{"compound": "amorphous Fe57Si43 oxynitride with 45% N", "method": "ML-r2SCAN+rVV10", "remark": "a learned potential made the glass", "density [g cm⁻³]": 4.03}
{"compound": "amorphous Si59Al32Ca9 oxide", "method": "ML-r2SCAN+rVV10", "remark": "a learned potential made the glass", "density [g cm⁻³]": 2.50}